Learned estimates of DFT results for possibly hypothetical materials (not simulated directly):

ML-r2SCAN run on Ba1 Ga1 In1 Sb1 Si1 in P4/nmm, (112) facet finished: E_vac − EF = 3.60 eV
ML-RPBE run on Ba1 Pd1 Pt1 Sn2 in P4/nmm, (100) facet finished: E_vac − EF = 3.53 eV
ML-r2SCAN run on Ca3 In1 Pt4 in I4/mmm, (114) facet finished: E_vac − EF = 3.24 eV
ML-r2SCAN run on Mg1 Ni2 in I4/mmm, (111) facet finished: E_vac − EF = 4.11 eV
ML-r²SCAN+rVV10 run on Mn3 Ta2 Zn1 in Fd-3m, (210) facet finished: E_vac − EF = 4.19 eV
ML-r2SCAN run on Fe14 Ga1 Mn1 in Pm-3m, (210) facet finished: E_vac − EF = 4.13 eV
ML-r2SCAN run on Ni1 Rh5 Zn6 in Immm, (001) facet finished: E_vac − EF = 4.66 eV
ML-r2SCAN run on In1 Ir1 Rh1 Sc1 in F-43m, (110) facet finished: E_vac − EF = 4.33 eV
ML-r²SCAN+rVV10 run on Ir1 Mn2 Te3 in P63/mmc, (10-10) facet finished: E_vac − EF = 4.64 eV
ML-r2SCAN run on post-perovskite NaIrO3, (010) facet finished: E_vac − EF = 2.56 eV
ML-r2SCAN run on Ag1 Au1 Mg1 Pd1 in F-43m, (100) facet finished: E_vac − EF = 4.28 eV
ML-r2SCAN run on Co1 Pd2 Si1 in Pnma, (101) facet finished: E_vac − EF = 4.62 eV
ML-r²SCAN+rVV10 run on Ni1 Pb5 Se4 in Immm, (105) facet finished: E_vac − EF = 3.88 eV
ML-r2SCAN run on Co2 Mn1 Ta1 in Fm-3m, (331) facet finished: E_vac − EF = 4.23 eV
ML-r2SCAN run on In (indium) in P63/mmc, (20-21) facet finished: E_vac − EF = 3.93 eV
ML-r2SCAN run on Mg2Pd3Ag in P-3m1, (01-12) surface finished: E_vac − EF = 4.26 eV